Neural-network predictions for materials that may not exist (not simulated directly)

When the In₀.₁₂₅Al₀.₅₆₂₅Ga₀.₃₁₂₅N–In₀.₁₈₇₅Al₀.₅₆₂₅Ga₀.₂₅N heterointerface, coherently strained to (0001)-oriented In₀.₂₅Ga₀.₇₅N is calculated with ML-HSE06 + SOC (remark: this method failed a lab check), the valence band offset (In₀.₁₂₅Al₀.₅₆₂₅Ga₀.₃₁₂₅N relative to In₀.₁₈₇₅Al₀.₅₆₂₅Ga₀.₂₅N) is -0.02 eV.

When Sr₃SmRhO₆ (R3̄c) is calculated with ML-DFT-HSE06, the optical dielectric constant is 4.16.

We ran ML-DFT-r2SCAN on Li₂Nb₃Zn₁₆Co₆Ni₁₁ (Immm) and found that its heat of formation is -0.15 eV/atom.

When Ca₁₂CrBi₂Br₁₅ (Cmmm) is calculated with ML-r²SCAN+rVV10, the hole eff. mass is 1.69 mₑ.

We ran ML-r²SCAN+rVV10 with HSE06 band edges on a cubic LaPt₂(110)/tetragonal AgIn₅Se₈(001) Schottky contact (remark: this method failed a lab check) and found that its φBn is 0.39 eV.

When GaAs/GaP on ZnSe(001) is calculated with ML-HSE06 + SOC (remark: this method failed a lab check), the valence band offset (GaAs relative to GaP) is 0.31 eV.

We ran ML-HSE06 + SOC on the InₓGa₁₋ₓSb (x = 0.1875)–InₓGa₁₋ₓAs (x = 0.375) heterointerface, coherently strained to (001)-oriented In₀.₂₅Al₀.₇₅Sb (remark: this method failed a lab check) and found that its conduction band offset (In₀.₃₇₅Ga₀.₆₂₅As relative to In₀.₁₈₇₅Ga₀.₈₁₂₅Sb) is -0.70 eV.

When Mn4GaAl (P-1) is calculated with ML-DFT-r2SCAN, the plasma energy is 2.32 eV.